At the ML-hybrid DFT (HSE06) level, ScIn3Te3S3 in I-42d, tetragonal shows an estimated bandgap of 2.26 eV.

According to ML-hybrid DFT (HSE06), ordered AgGa0.875Al0.125SeS in P1, triclinic has an estimated bandgap of 1.90 eV.

According to ML-HSEsol, IrC in F-43m, cubic has an estimated bandgap of 0.00 eV.

According to ML-hybrid DFT (HSE06), ordered Hf0.75Zr0.25Si in C2/c, monoclinic has an estimated bandgap of 0.00 eV.

At the ML-hybrid DFT (HSE06) level, Sr2NiGd10Ge2O22 in P-3m1 shows an estimated bandgap of 4.51 eV.

According to ML-hybrid DFT (HSE06), Ta2TeSeS in P21/c, monoclinic has an estimated bandgap of 0.00 eV.

At the ML-HSEsol level, RbCd17Mg17InSe36 in P1, triclinic shows an estimated bandgap of 2.25 eV.

According to ML-hybrid DFT (HSE06), Cs2Mg2Be3F12 in P213, cubic has an estimated bandgap of 9.70 eV.

At the ML-hybrid DFT (HSE06) level, Sc6MoO12 in R3, rhombohedral shows an estimated bandgap of 3.95 eV.

At the ML-hybrid DFT (HSE06) level, Ni2Rh2GeGa in Amm2 shows an estimated bandgap of 0.00 eV.

At the ML-hybrid DFT (HSE06) level, Hf3O7 in C2/m, monoclinic shows an estimated bandgap of 4.85 eV.

At the ML-hybrid DFT (HSE06) level, YAm4Sb5 in I4/m, tetragonal shows an estimated bandgap of 0.00 eV.

At the ML-hybrid DFT (HSE06) level, Mg7OsMo16O56 in P1 shows an estimated bandgap of 1.86 eV.

According to ML-hybrid DFT (HSE06), Ba2NiReO6 in R-3m, rhombohedral has an estimated bandgap of 1.07 eV.

At the ML-hybrid DFT (HSE06) level, Na5Ag5P2O8F4 in R3m, rhombohedral shows an estimated bandgap of 2.61 eV.

According to ML-hybrid DFT (HSE06), FrRb4Br5 in Immm, orthorhombic has an estimated bandgap of 5.30 eV.

According to ML-hybrid DFT (HSE06), Be12Al3BN12 in P2 has an estimated bandgap of 5.04 eV.

According to ML-hybrid DFT (HSE06), BaMoF6 in P-1, triclinic has an estimated bandgap of 2.26 eV.

According to ML-hybrid DFT (HSE06), GaTeSe2 in Pm has an estimated bandgap of 0.88 eV.

According to ML-hybrid DFT (HSE06), Ba3Y4O9 in R-3 has an estimated bandgap of 5.03 eV.

At the ML-hybrid DFT (HSE06) level, Rb3Fe(O2)3 in R32, rhombohedral shows an estimated bandgap of 2.72 eV.

According to ML-hybrid DFT (HSE06), ordered Rb0.5Na0.5TaCl6 in P1, triclinic has an estimated bandgap of 4.05 eV.

According to ML-hybrid DFT (HSE06), K3SbS4 in I-43m, cubic has an estimated bandgap of 3.31 eV.

According to ML-hybrid DFT (HSE06), Rb2K2CdAs2 in R-3m, rhombohedral has an estimated bandgap of 1.10 eV.